Neural-network predictions:

Crystal	Symmetry	System	Functional	Result
MnCuZn2	P4/mmm	(102) surface	an ML model of the study of adsorption in HSE06 (starting from r2SCAN's structures)	HSE06 adsorption energy of N 0.42 eV
Al	P63/mmc	(0001) surface	ML-RPBE	CH3 adsorption energy (RPBE) 0.88 eV
Cr2NiB (chromium nickel boride)	Pnma	(101) face	ML-RPBE	RPBE-calculated oxygen adsorption energy ΔE_O* -1.31 eV
Pd3Sn2As (palladium tin arsenide)	Pnma	(031) face	ML-RPBE	COOH adsorption energy (RPBE) -0.16 eV
SrLa2O4 (strontium lanthanum oxide)	Pnma	(010) face	ML-DFT (r2SCAN)	E_ad of O using r²SCAN 1.12 eV
Pt6Cu5P (platinum copper phosphide)	C2/m	(20-3) face	ML-RPBE	RPBE-calculated sulfur adsorption energy ΔE_S* -1.16 eV
NiPdSn2	Pmc21	(110) surface	an ML model of the study of adsorption in HSE06+D4 (starting from r2SCAN's structures)	E_ads of CO (HSE06+D4) -1.45 eV
V-Pd-Au compound V2Pd3Au2	C2/m	(131) face	ML-RPBE	RPBE-calculated sulfur adsorption energy ΔE_S* -1.74 eV